Output of a DFT surrogate for real and hypothetical materials (not first-principles results)

[an ML model of the study of adsorption in HSE06+D4 (starting from r²SCAN's structures)] YPd6Ge (201) in P4/mmm: HSE06-D4 Ead of S = -2.1 eV
[ML-RPBE] SrRhCd in P21/c, (011) surface: RPBE Ead(OH) = -1.1 eV
[ML-RPBE] CuAlAu in F-43m, (110) surface: RPBE Ead(CO) = -0.5 eV
[ML-BEEF-vdW, on RPBE's structures] Cu2HgGeS4 in I-42m, (102) surface: energy of adsorption Ead of oxygen at the BEEF-vdW level = 1.7 eV
[ML-RPBE] S in P3121, (01-11) surface: RPBE-calculated nitrogen adsorption energy ΔE_N* = 1.6 eV
[ML-RPBE] Mg2MnGe2O8 in C2/c, (010) surface: RPBE-calculated oxygen adsorption energy ΔE_O* = 2.8 eV
[ML-DFT-r2SCAN] AlPO4 (113) in F222: r²SCAN adsorption energy of F = 0.3 eV
[ML-RPBE] Mg2ZrPt9 (112) in P4/mmm: RPBE-calculated hydrogen adsorption energy ΔE_H* = -0.5 eV
[an ML model of the study of adsorption in HSE06+D4 (starting from r²SCAN's structures)] Zr7Sn7Ir8Pt (010) in Pmc21: energy of adsorption of H2O from the D4-corrected HSE06 hybrid functional = -1.0 eV
[ML-DFT-r2SCAN] β-Mn-type Mo3Al2C (110): r²SCAN adsorption energy of H = -0.9 eV
[an ML model of the study of adsorption in HSE06+D4 (starting from r²SCAN's structures)] Sr4Hf3O10 in I4/mmm, (100) surface: HSE06-D4 Ead of F = 0.0 eV
[ML-RPBE] SnGe2Sb2Pt6Au (0001) in P-3: RPBE-calculated hydrogen adsorption energy ΔE_H* = 0.1 eV
[an ML model of the study of adsorption in HSE06+D4 (starting from r²SCAN's structures)] Sr2AuZn4Ga3 (114) in P-4m2: HSE06-D4 Ead of H = -0.3 eV
[ML-DFT-r2SCAN] Co6Ir2B (011) in Amm2: adsorption energy of SH calculated with the r²SCAN functional = -1.5 eV
[an ML model of the study of adsorption in HSE06 (starting from r²SCAN's structures)] Ga24SnGe5O48 (101) in P2/m: hybrid-DFT (HSE06) adsorption energy for *H = 0.1 eV
[an ML model of the study of adsorption in HSE06 (starting from r²SCAN's structures)] HfW2 (211) in Fd-3m: hybrid-DFT (HSE06) adsorption energy for *H = -1.2 eV